According to ML-DFT (r2SCAN), the (001) surface of Ca2AuCu2 (space group Immm) has a work function of 2.33 eV. According to ML-DFT (r2SCAN), the rhombohedral LuFe12B6(0001) surface (space group R-3m) has a work function of 3.90 eV.